Within ML-r2SCAN+rVV10, a-Al20.4Bi12.3P8.2O38.4N20.7 (remark: a learned potential made the glass) is found to have a ρ of 5.10 g/cm3.
amorphous Ti74Y26 oxynitride with 19% N was studied in ML-r2SCAN+rVV10 (remark: a learned potential made the glass), where its ρ equals 4.41 g/cm3.
Within ML-r2SCAN meta-GGA, amorphous Co81Ta5B8Al6 (remark: a learned potential made the glass) is found to have a ρ of 9.00 g/cm3.
amorphous Ge49In25Hf14S12 oxide was studied in ML-r2SCAN+rVV10 (remark: a learned potential made the glass), where its ρ equals 5.26 g/cm3.
Within ML-r2SCAN meta-GGA, amorphous NiFeB alloy (atomic ratio Ni:Fe:B = 49:45:6) (remark: a learned potential made the glass) is found to have a ρ of 8.19 g/cm3.
a-Si18.4Al16.2Y8.1O25.2N32.1 was studied in ML-r2SCAN+rVV10 (remark: a learned potential made the glass), where its ρ equals 3.52 g/cm3.
Within ML-r2SCAN meta-GGA, amorphous FeCoGeB alloy (atomic ratio Fe:Co:Ge:B = 54:15:19:12) (remark: a learned potential made the glass) is found to have a ρ of 7.73 g/cm3.
a-GaAsTe (atomic ratio Ga:As:Te = 6:44:50) was studied in ML-r2SCAN+rVV10 (remark: a learned potential made the glass), where its ρ equals 5.31 g/cm3.
Within ML-r2SCAN meta-GGA, amorphous CoFeP alloy (atomic ratio Co:Fe:P = 47:25:28) (remark: a learned potential made the glass) is found to have a ρ of 7.49 g/cm3.
Within ML-r2SCAN meta-GGA, amorphous Fe73Co10B13Si4 (remark: a learned potential made the glass) is found to have a ρ of 7.44 g/cm3.
amorphous Ge33As17Te38Se12 was studied in ML-r2SCAN+rVV10 (remark: a learned potential made the glass), where its ρ equals 5.13 g/cm3.
Within ML-r2SCAN+rVV10, amorphous Hf55Ti28Zr17 oxide (remark: a learned potential made the glass) is found to have a ρ of 7.37 g/cm3.
amorphous Al38Ge28Ir18Si16 oxide was studied in ML-r2SCAN+rVV10 (remark: a learned potential made the glass), where its ρ equals 4.17 g/cm3.
a-Hf21.9W6Si3.4O68.7 was studied in ML-r2SCAN+rVV10 (remark: a learned potential made the glass), where its ρ equals 7.64 g/cm3.
Within ML-r2SCAN+rVV10, amorphous Hf52Pb20Ge17Zr11 oxide (remark: a learned potential made the glass) is found to have a ρ of 7.89 g/cm3.
a-Si25.4Ca14.3O50.6N9.6 was studied in ML-r2SCAN+rVV10 (remark: a learned potential made the glass), where its ρ equals 2.76 g/cm3.
amorphous Si34Nb27Zr24Hf15 oxide was studied in ML-r2SCAN+rVV10 (remark: a learned potential made the glass), where its ρ equals 4.54 g/cm3.
a-Al37.7Zr2.4O56.9N3 was studied in ML-r2SCAN+rVV10 (remark: a learned potential made the glass), where its ρ equals 3.35 g/cm3.
Within ML-r2SCAN+rVV10, amorphous Sn64W27Zn9 oxide (remark: a learned potential made the glass) is found to have a ρ of 6.48 g/cm3.
Within ML-r2SCAN+rVV10, amorphous Zr39Mo26Hf20Ti15 oxide (remark: a learned potential made the glass) is found to have a ρ of 5.95 g/cm3.
Within ML-r2SCAN+rVV10, amorphous Ge25S54Ta21 (remark: a learned potential made the glass) is found to have a ρ of 5.25 g/cm3.
a-Ga18.8In11.4Zn7.3Sn3.3O59.2 was studied in ML-r2SCAN+rVV10 (remark: a learned potential made the glass), where its ρ equals 5.94 g/cm3.
Within ML-r2SCAN+rVV10, a-FeGeTeSe (atomic ratio Fe:Ge:Te:Se = 32:23:14:31) (remark: a learned potential made the glass) is found to have a ρ of 5.45 g/cm3.
a-Pb43.4P3.8O52.8 was studied in ML-r2SCAN+rVV10 (remark: a learned potential made the glass), where its ρ equals 7.82 g/cm3.